Properties predicted by machine learning for real and hypothetical materials (not first-principles results):

Q: What does ML-HSE06, on the structure from r2SCANh give for KTiAsO5 (Pnma)?
A: The optical dielectric constant ε∞ calculated with HSE06 is 3.2.

Q: What does an ML model of a learned potential give for amorphous As51Mg38Ti11 oxide?
A: The volumetric mass density is 3.6 g/cm³.

Q: What does ML-HSE06 give for hydrogen in an interstitial position in Hf3ZrS8 (R-3m) (remark: further charges may be stable)?
A: The (+1/0) CTL above the VBM is 1.7 eV.

Q: What does ML-r2SCAN give for crystalline YN on top of a-Al2O3 (remark: a learned potential made the glass)?
A: The unrelaxed W_sep is 2.1 J/m^2.